the Ge2ON2(110)/K2O(111) heterointerface was studied in ML-r²SCAN+rVV10 with HSE06 band edges, where its valence offset (film less substrate) equals -1.9 eV.
Within ML-r²SCAN+rVV10 with HSE06 band edges, the NaBr(100)/SbI3(0001) heterointerface, fit 2 is found to have a valence offset (film less substrate) of -0.6 eV.
Within ML-r²SCAN+rVV10 with HSE06 band edges, the PtF4(100)/BaMg2Bi2(0001) heterointerface is found to have a valence offset (film less substrate) of -2.1 eV.
the Ga2AsP(100) [zincblende (110)]/Bi2O2Se(103) heterointerface was studied in ML-r²SCAN+rVV10 with HSE06 band edges, where its valence offset (film less substrate) equals 0.8 eV.
Within ML-r²SCAN+rVV10 with HSE06 band edges, the NaCl(110)/Si(110) heterointerface is found to have a valence offset (film less substrate) of -4.3 eV.
Within ML-r²SCAN+rVV10 with HSE06 band edges, the Na3PaF8(110)/AgAlTe2(110) heterointerface is found to have a valence offset (film less substrate) of -5.3 eV.
the SrCl2(110)/La2Hf2O7(110) heterointerface was studied in ML-r²SCAN+rVV10 with HSE06 band edges, where its valence offset (film less substrate) equals -0.3 eV.
the ZnTe(110)/CdSnP2(110) heterointerface was studied in ML-r²SCAN+rVV10 with HSE06 band edges, where its valence offset (film less substrate) equals 0.2 eV.
the TlF(100)/CsS(011) heterointerface was studied in ML-r²SCAN+rVV10 with HSE06 band edges, where its valence offset (film less substrate) equals -2.1 eV.
the Sb2Se3(100)/AlF3(01-12) heterointerface was studied in ML-r²SCAN+rVV10 with HSE06 band edges, where its valence offset (film less substrate) equals 6.8 eV.
the Zr2N2S(0001)/Al5C3N(0001) heterointerface was studied in ML-r²SCAN+rVV10 with HSE06 band edges, where its valence offset (film less substrate) equals -0.3 eV.
Within ML-r²SCAN+rVV10 with HSE06 band edges, the SrTiO3(100)/K2SiF6(111) heterointerface is found to have a valence offset (film less substrate) of 3.9 eV.